V/Ir site exchange in CaNbVIr2 (I-4m2) (charge: 0) was studied in ML-DFT (r2SCAN), where its formation energy of a pair of neighbouring anti-site defects equals 1.33 eV.
Within ML-r2SCAN+rVV10 with HSE06 band edges, C2/c Nb2O5(100) on P3121 ScAsO4(10-10) is found to have a VBO (Nb2O5 − ScAsO4) of 1.20 eV.
Rb2PdH4 (P42/mnm) was studied in ML-DFT (r2SCAN), where its ε_s equals 5.35.
Within ML-RPBE, the Sm2In4B3PdPt8 (0 1 0) surface (P1) is found to have a RPBE adsorption energy of S of -1.29 eV.